Estimated by a model fitted to DFT

{"formula": "Ni3Se2(11-20) on top of Th(110)", "xc": "estimated r2SCAN+rVV10", "work of separation per unit area [J/m^2]": 4.22}
{"formula": "Pm-3m NdZn(100) on R-3m Bi2Te2S(0001)", "xc": "estimated r2SCAN+rVV10", "remark": "this method failed a lab check: work of separation", "work of separation per unit area [J/m^2]": 1.84}
{"formula": "YGe(010) on top of OsAl2(001)", "xc": "estimated r2SCAN+rVV10", "remark": "this method failed a lab check: work of separation", "work of separation per unit area [J/m^2]": 2.24}
{"formula": "hexagonal NbN(10-10) on top of SmRh(111)", "xc": "estimated r2SCAN+rVV10", "work of separation per unit area [J/m^2]": 2.6}
{"formula": "SrCaGe(001) on top of Sc2S3(001)", "xc": "estimated r2SCAN+rVV10", "work of separation per unit area [J/m^2]": 1.06}
{"formula": "MgAl2O4(111) on top of ScAl3N4(010) [wurtzite (11-20)]", "xc": "estimated r2SCAN+rVV10", "work of separation per unit area [J/m^2]": 2.42}
{"formula": "TiAlN2(001) [rock salt (100)] on top of GaSb(110)", "xc": "estimated r2SCAN+rVV10", "remark": "this method failed a lab check: work of separation", "work of separation per unit area [J/m^2]": 1.18}
{"formula": "Pnma IrSi(011) on Pnma Ni2Si(100)", "xc": "estimated r2SCAN+rVV10", "work of separation per unit area [J/m^2]": 3.38}
{"formula": "R3m NiS(02-21) on P-6m2 WN(10-12)", "xc": "estimated r2SCAN+rVV10", "work of separation per unit area [J/m^2]": 3.76}
{"formula": "CuAu(110) on top of RuAl(100)", "xc": "estimated r2SCAN+rVV10", "work of separation per unit area [J/m^2]": 3.63}
{"formula": "P-3m1 Ti2O(01-11) on I-42d CdSiAs2(110)", "xc": "estimated r2SCAN+rVV10", "remark": "this method failed a lab check: work of separation", "work of separation per unit area [J/m^2]": 1.94}
{"formula": "I4/mmm Dy2O2Te(101) on Cmc21 K2Se3(110)", "xc": "estimated r2SCAN+rVV10", "work of separation per unit area [J/m^2]": 0.55}
{"formula": "P-3m1 Ta2C(01-11) on Fm-3m Cu(100)", "xc": "estimated r2SCAN+rVV10", "work of separation per unit area [J/m^2]": 3.46}
{"formula": "MnIr(112) on top of VRh3(110)", "xc": "estimated r2SCAN+rVV10", "work of separation per unit area [J/m^2]": 5.74}
{"formula": "P63/mmc LiO(10-12) on Pnnm RuSb2(110)", "xc": "estimated r2SCAN+rVV10", "work of separation per unit area [J/m^2]": 1.04}
{"formula": "PaN(111) on top of BeS(111)B", "xc": "estimated r2SCAN+rVV10", "remark": "this method failed a lab check: work of separation", "work of separation per unit area [J/m^2]": 2.18}
{"formula": "Mo(100) on top of BaNbO3(100)", "xc": "estimated r2SCAN+rVV10", "work of separation per unit area [J/m^2]": 2.89}
{"formula": "Pm-3n Cr3Si(110) on Fm-3m NdSb(100)", "xc": "estimated r2SCAN+rVV10", "work of separation per unit area [J/m^2]": 2.71}
{"formula": "P63/mcm Ti5Si3(0001) on P63/mmc Os(0001)", "xc": "estimated r2SCAN+rVV10", "work of separation per unit area [J/m^2]": 5.24}
{"formula": "ScPt3(110) on top of Cu(111)", "xc": "estimated r2SCAN+rVV10", "work of separation per unit area [J/m^2]": 3.71}
{"formula": "R-3m HgIn(01-12) on Fm-3m YB12(100)", "xc": "estimated r2SCAN+rVV10", "work of separation per unit area [J/m^2]": 1.55}
{"formula": "P6/mmm ZrB2(11-20) on P4/mmm NbIr(100)", "xc": "estimated r2SCAN+rVV10", "work of separation per unit area [J/m^2]": 4.91}
{"formula": "Cu3Au(100) on top of YbHg(110)", "xc": "estimated r2SCAN+rVV10", "work of separation per unit area [J/m^2]": 2.6}
{"formula": "Ag2O3(010) on top of cubic CuI(110)", "xc": "estimated r2SCAN+rVV10", "work of separation per unit area [J/m^2]": 1.34}
{"formula": "YScO3(001) on top of BaSiO3(001)", "xc": "estimated r2SCAN+rVV10", "work of separation per unit area [J/m^2]": 1.15}
{"formula": "Fm-3m LiBr(100) on I-4 ZnIn2Se4(100)", "xc": "estimated r2SCAN+rVV10", "work of separation per unit area [J/m^2]": 0.15}
{"formula": "LaInO3(010)/Tl(0001) interface", "xc": "estimated r2SCAN+rVV10", "remark": "this method failed a lab check: a work of adhesion's change between two substrates", "interface separation energy [J/m^2]": 1.7}
{"formula": "CoB(210) on top of TiAl3(001)", "xc": "estimated r2SCAN+rVV10", "work of separation per unit area [J/m^2]": 4.38}
{"formula": "Ag3Sn(021) on top of YPO4(110)", "xc": "estimated r2SCAN+rVV10", "remark": "this method failed a lab check: work of separation", "work of separation per unit area [J/m^2]": 0.48}
{"formula": "TaSi2(0001) on top of CuAl(001)", "xc": "estimated r2SCAN+rVV10", "work of separation per unit area [J/m^2]": 3.25}
{"formula": "Na(100) on top of SiSe2(010)", "xc": "estimated r2SCAN+rVV10", "remark": "this method failed a lab check: work of separation", "work of separation per unit area [J/m^2]": 1.3}
{"formula": "NbIr3(100) on top of ZrTe(11-20)", "xc": "estimated r2SCAN+rVV10", "work of separation per unit area [J/m^2]": 3.39}